Machine-learning estimates, not calculations

{"compound": "Na(110) (Im-3m)/LaCu2(10-10) (P6/mmm) junction", "method": "surrogate r2SCAN+rVV10", "work of separation (WoS) [J/m2]": 1.3}
{"compound": "GaP(110) (F-43m)/HfSe3(001) (P21/m) junction", "method": "surrogate r2SCAN+rVV10", "work of separation (WoS) [J/m2]": 0.3}
{"compound": "P-3m1 Ag2F(01-11) on P-62m Pd2Ge(11-21)", "method": "surrogate r2SCAN+rVV10", "work of separation (WoS) [J/m2]": 1.6}
{"compound": "P-6m2 MoP(0001) on R-3m NaYS2(10-14)", "method": "surrogate r2SCAN+rVV10", "remark": "this method failed a lab check: work of separation", "work of separation (WoS) [J/m2]": 1.7}
{"compound": "MgAu(100) (Pm-3m)/TaS2(0001) (P63/mmc) junction", "method": "surrogate r2SCAN+rVV10", "work of separation (WoS) [J/m2]": 2.2}
{"compound": "P4/mmm TaRu(101) on I41/amd ScPO4(110)", "method": "surrogate r2SCAN+rVV10", "remark": "this method failed a lab check: work of separation", "work of separation (WoS) [J/m2]": 1.5}
{"compound": "Cr2AlC(10-10) (P63/mmc)/BaZrN2(001) (P4/nmm) junction", "method": "surrogate r2SCAN+rVV10", "remark": "this method failed a lab check: work of separation", "work of separation (WoS) [J/m2]": 1.2}
{"compound": "P-6m2 TaN(10-10) on P4mm BaTiO3(110)", "method": "surrogate r2SCAN+rVV10", "remark": "this method failed a lab check: work of separation", "work of separation (WoS) [J/m2]": 1.3}
{"compound": "TaN(11-20) (P-6m2)/Cd(0001) (P63/mmc) junction", "method": "surrogate r2SCAN+rVV10", "work of separation (WoS) [J/m2]": 1.9}
{"compound": "MoTe2(0001) (P63/mmc)/GaSb(100) (F-43m) junction", "method": "surrogate r2SCAN+rVV10", "work of separation (WoS) [J/m2]": 0.3}
{"compound": "Fm-3m Ag(110) on P4/mmm TaRu(110)", "method": "surrogate r2SCAN+rVV10", "work of separation (WoS) [J/m2]": 2.8}
{"compound": "Ru(0001) on Ni2Si(101) (Co2Si structure)", "method": "surrogate r2SCAN+rVV10", "remark": "this method has passed no lab check, and failed one on pairs that react", "interfacial cleavage energy [J/m2]": 4.8}
{"compound": "P-3m1 Ba3MgNb2O9(11-20) on Fd-3m Ge(110)", "method": "surrogate r2SCAN+rVV10", "work of separation (WoS) [J/m2]": 1.2}
{"compound": "Ca(111)/Ti-terminated aluminium diboride-structured TiB2(0001) stack", "method": "surrogate r2SCAN+rVV10", "remark": "this method has passed no lab check, and failed one on pairs that react", "interfacial cleavage energy [J/m2]": 2.2}
{"compound": "ScPt(110) (Pm-3m)/BaAgSb(10-10) (P63/mmc) junction", "method": "surrogate r2SCAN+rVV10", "remark": "this method failed a lab check: work of separation", "work of separation (WoS) [J/m2]": 1.2}
{"compound": "Gd2Sn2O7(110) (Fd-3m)/GaP(110) (F-43m) junction", "method": "surrogate r2SCAN+rVV10", "work of separation (WoS) [J/m2]": 0.9}